Properties predicted by machine learning (not first-principles results)

ML-r2SCAN meta-GGA run on MgMoN2 (P63mc, no. 186) finished: predicted gap slope with log volume = -1.9 eV
ML-r2SCAN+rVV10 run on Bi2CaPd2 (C2/m, no. 12) finished: formation energy with spin-orbit coupling = -0.5 eV/atom